A fitted model's guesses for real and hypothetical materials (not calculations)

* La4MgNi (F-43m): ML-DFT (r2SCAN) real part of the dielectric constant at a wavelength of 633 nm -12.0
* Ti5Ag3Ga (Pmmm): ML-DFT (r2SCAN) daylight transmission at 10 nm thickness 24.8 %